Approximate values from a learned model for known or invented materials:

compound & method & remark & n-type Schottky barrier height [eV] \\
\hline
film of Im-3m Nb(100) on P6_3/mmc BaAgP(0001) & ML-r2SCAN+rVV10 with HSE06 band edges & this method failed a lab check & 0.71 \\
film of Pm-3m TiRu(100) on Cmc2_1 K2S3(100), coincidence cell 2 & ML-r2SCAN+rVV10 with HSE06 band edges & this method failed a lab check & 1.49 \\
film of I4_1md TaP(001) on Fm-3m ZrO2(111) & ML-r2SCAN+rVV10 with HSE06 band edges & this method failed a lab check & 1.05 \\
P-3m1 TiTe2(0001) on P63mc BeO(10-10) & ML-r2SCAN+rVV10 with HSE06 band edges & this method failed a lab check & 5.58 \\